# Learned estimates of DFT results for possibly hypothetical materials

A neutral O-site vacancy in Ba$_{2}$ZnSeO$_{6}$ (Fm$\bar{3}$m, #225) (O-rich growth conditions) was studied in ML-DFT-HSE06, where its E$_{f}$ equals 1.50 eV.

Within ML-DFT-r2SCAN, NaCa3Tm4Ti3Ta4NbO28 (P2/m) is found to have an incompressibility of 182 GPa.